# Values estimated by a neural network for possibly hypothetical materials (not first-principles results)

According to ML-r2SCAN+rVV10, tetragonal AgS8Sb5 (No. 111) has an isotope-pure κph at room temperature, averaged over directions (BTE, r2SCAN) of 0.69 W/(m·K).

At the ML-r²SCAN level, amorphous zinc indium tin gallium oxide (In/(Zn+In+Sn+Ga) = 0.2, Sn/(Zn+In+Sn+Ga) = 0.07, Ga/(Zn+In+Sn+Ga) = 0.05) (remark: a learned potential made the glass) shows a static relative permittivity of 13.7.

At the ML-r²SCAN level, the (101) face of monoclinic intermetallic La2Sr3Pt4 (No. 14) shows a surface energy of 0.74 J m-2.

According to ML-r2SCAN+rVV10, amorphous Si-Se-As (35 at.% Se and 29 at.% As, balance Si) (remark: a learned potential made the glass) has a Young's modulus of 28.3 GPa.